## amorphous Tl15Ge13S72
ML-r2SCAN+D3 results
remark: a learned potential made the glass
estimated E<sub>g</sub> excluding tail states: 1.86 eV

## amorphous Sb92Y8 oxynitride with 30% N
ML-HSE results
remark: a learned potential made the glass
estimated bandgap with tail states: 2.64 eV

## amorphous As17Ge33Si8Te39Se3
ML-HSE results
remark: a learned potential made the glass
estimated E<sub>g</sub> excluding tail states: 1.39 eV

## a-As<sub>25</sub>Si<sub>6</sub>Se<sub>69</sub>
ML-r2SCAN+D3 results
remark: a learned potential made the glass
estimated E<sub>g</sub> excluding tail states: 1.75 eV

## a-Si<sub>37</sub>Te<sub>49</sub>Sb<sub>14</sub>
ML-r2SCAN+D3 results
remark: a learned potential made the glass
estimated E<sub>g</sub> excluding tail states: 1.28 eV

## amorphous 63SiO<sub>2</sub>-37MgO (mol%)
ML-HSE results
remark: a learned potential made the glass
estimated bandgap with tail states: 5.49 eV

## amorphous 83GeO<sub>2</sub>-17Al<sub>2</sub>O<sub>3</sub> (mol%)
ML-r²SCAN results
remark: a learned potential made the glass
estimated bandgap with tail states: 3.62 eV

## a-Sb<sub>29</sub>Ge<sub>24</sub>Ga<sub>16</sub>S<sub>31</sub>
ML-r2SCAN+D3 results
remark: a learned potential made the glass
estimated E<sub>g</sub> excluding tail states: 1.29 eV